# Neural-network predictions for possibly hypothetical materials (not calculations)

At the ML-r2SCAN level, Ga2SrBr2 (space group I4_1/amd, No. 141) shows an energy separation between the two highest valence bands of 0.144 eV.
According to ML-r2SCAN, CoNdPO (space group P4/nmm, No. 129) has a wavelength of the reflectance dip of 470 nm.
According to ML-r²SCAN+rVV10, Fd-3m MgCu2(111) on R-3c IrF3(01-12) has an interfacial dipole of -3.34 eV.
At the ML-HSE06 + SOC level, InAs/In0.1875Ga0.8125Sb on In0.5Al0.5As(001) shows an estimated bandgap of InAs of 0.324 eV.
At the ML-r2SCAN level, Hf4Zn2P5Pd (space group Pnma, No. 62) shows a C66 of 81.8 GPa.
According to ML-r2SCAN, MnZnBa2O2S2 (space group P3m1, No. 156) has an electron m* (∥ c) of 0.92 mₑ.
At the ML-DD-RSH-CAM level, Cl_S in CdCuAgSiS4 (space group I-4, No. 82) (remark: further charges may be stable) shows a donor ionization energy (+/0) of 0.20 eV.
According to ML-r2SCAN, GaNaSe2 (space group I-42d, No. 122) has a C13 of 29 GPa.
At the ML-r2SCAN level, Au5Ir4Sb2 (space group C2/m, No. 12) shows a minimum unscreened plasma frequency of 2.61 eV.
According to ML-r2SCAN, the Bi8Tb4BrCl3O16(112) surface (space group P4/mmm, No. 123) has a position of filled surface states above the valence band edge of 0.364 eV.
According to ML-r²SCAN+rVV10, non-crystalline In2O3-MgO-ZnO-Ga2O3 (27.9 mol% MgO, 25 mol% ZnO and 2.2 mol% Ga2O3, balance In2O3) (remark: a learned potential made the glass) has a ⟨CN_cation⟩ of 5.16.
At the ML-r²SCAN+rVV10 shifted to the HSE06 gap level, C12H24Br2ZnN6O7 (space group C2) shows an Abbe number of 44.4.